Surrogate-model predictions

Formula & Space group & Case & Theory & Result \\
\hline
zinc-blende GaSb & - & Be substituting for Ga paired with a Mg atom occupying a Ga site & estimated HSE06 & binding energy (Fermi level at the valence band's top) -0.21 eV \\
zinc-blende CdTe & F-43m & nitrogen on the tellurium site paired with substitutional sulfur on the tellurium sublattice & estimated HSE06 & binding energy with the Fermi level at mid-gap -0.01 eV \\
ZB GaAs & - & C_As-Na_Ga complex & surrogate HSE06 & binding energy (positive if they attract) (C_As(-1) + Na_Ga(-2) → C_As–Na_Ga(-3)) -0.47 eV \\
4H-SiC & - & N substituting for C as a nearest neighbour of Te occupying one C site & ML-predicted HSE06 & charge-conserving binding energy for N_C(+1) + Te_C(+2) → N_C–Te_C(+3) -0.7 eV \\
hexagonal La2O3 & - & Zr on La's site next to interstitial Fe & ML-predicted HSE06 & binding energy (positive if they attract) (between neutral defects) 0.57 eV \\
wurtzite BeO & - & Ca on Be's site next to Te on O's site & estimated HSE06 & binding energy (positive if they attract) (Ca_Be(+1) + Te_O(+2) → Ca_Be–Te_O(+3)) 1.97 eV \\
monoclinic HfO2 & - & B_Hf-Ni_i pair & estimated HSE06 & E_B (neutral) 4.15 eV \\
2H-MoS2 & - & As on Mo's site next to Mg on Mo's site & ML-estimated HSE06 & binding energy associated with As_Mo(-1) + Mg_Mo(-1) → As_Mo–Mg_Mo(-2) 0.54 eV \\
α-Al2O3 & R-3c & nearest-neighbour pair of one Mg atom in place of a host Al atom and interstitial Na & surrogate HSE06 & energy released by the reaction Mg_Al(-1) + Na_i(-1) → Mg_Al–Na_i(-2) -0.02 eV \\
In0.5Ga0.5As, with In and Ga in alternate (001) planes (the real alloy is mostly random) & - & Mn on the In site next to a Ga vacancy & ML-estimated HSE06 & binding energy at E_F = the conduction band's bottom -0.32 eV \\
germanium & - & interstitial H beside a Zn_Ge substitution & estimated HSE06 & fixed-charge binding energy (q = -1) 1.1 eV \\
monoclinic ZrO2 & - & 1NN complex of a single Nb atom replacing Zr with W on the Zr sublattice & surrogate HSE06 & pair binding energy at total charge +2 -0.06 eV \\
α-quartz SiO2 & - & Ga_Si-C_i complex & ML-HSE06 & binding energy (positive if they attract) (Ga_Si(-1) + C_i(+1) → Ga_Si–C_i(0)) 1.67 eV \\
c-BN & - & complex of Ga substituting for B and interstitial O & ML-HSE06 & binding energy of the complex formed via Ga_B(0) + O_i(0) → Ga_B–O_i(0) -0.02 eV \\
β-Si3N4 & - & Ag on Si's site next to C on N's site & ML-predicted HSE06 & neutral complex dissociation energy 2.59 eV \\
zinc-blende InP & - & N on P's site next to Nb on In's site & ML-estimated HSE06 & complex binding energy, N_P(0) + Nb_In(+2) → N_P–Nb_In(+2) -0.1 eV \\